Surrogate-model predictions

Within ML-predicted r²SCAN, Sc migration by the interstitial mechanism in ZrO2 [P21/c] (monoclinic, charge +3) is found to have a migration barrier of 2.06 eV.